crystal & space group & system & method & remark & result \\
\hline
amorphous (SiO2)0.536(HfO2)0.346(Ta2O5)0.117 & - & - & ML-r²SCAN+rVV10 & a learned potential made the glass & E_form -3.17 eV atom⁻¹ \\
Mg20Te9Se6Br10 & P4mm & - & ML-DFT-HSE06 & - & estimated energy band gap 2.53 eV \\
InAl4Sb5 & Imm2 & Al on In's site, in the growth that favours it most & ML-r²SCAN+rVV10 with HSE06 band edges & further charges may be stable & E_form (EF at midgap) -0.07 eV \\
BeI2 & C2/m, monoclinic & - & ML-r²SCAN+U+rVV10 & without LO-TO splitting & highest-frequency Γ mode without LO–TO splitting 548 cm⁻¹ \\
RbAgSe4 & P212121, orthorhombic & N at the Se position, growth conditions most conducive to defect formation & ML-r²SCAN+rVV10 with HSE06 band edges & further charges may be stable & E_form (EF at midgap) 3.33 eV \\
AlHfVO6 & Pc, monoclinic & - & ML-DFT-HSE06 & - & estimated energy band gap 2.94 eV \\
CaMoO4 & C2/m, monoclinic & - & ML-DFT-r2SCAN & - & formation energy -2.68 eV atom⁻¹ \\
PtZrO4 & Cmmm, orthorhombic & (010) surface & ML-DFT-r2SCAN & - & E_vac − E_VBM 6.38 eV \\